Crystal & Space group & Functional & Remark & ω_max(Γ) [1/cm] \\
\hline
Ag3BS3 & C2/c & ML-r2SCAN meta-GGA & without LO-TO splitting & 802 \\
BaY2TiO6 & C2/m & ML-r2SCAN meta-GGA & without LO-TO splitting & 715 \\
MgMoO4 & P2/c & ML-r2SCAN meta-GGA & without LO-TO splitting & 898 \\
Mn2 Na1 Te4 & R-3m & ML-r2SCAN meta-GGA & without LO-TO splitting & 207 \\
S2 Se1 Sr6 Te3 & C2/m & ML-r²SCAN+rVV10 & without LO-TO splitting & 207 \\
Ni1 O5 Sb2 Zn1 & P21/c & ML-r²SCAN+U & without LO-TO splitting & 737 \\
Co2 La2 Mn1 Na2 O10 Sr1 & P63mc & ML-r²SCAN+U & without LO-TO splitting & 724 \\
In1 S3 Sm1 & R3c & ML-r²SCAN+rVV10 & without LO-TO splitting & 334 \\